- Fr2LiBe2H7 [I4/mmm]: ML-r2SCAN + spin-orbit coupling CB spin-splitting coefficient α 0.000 eV Å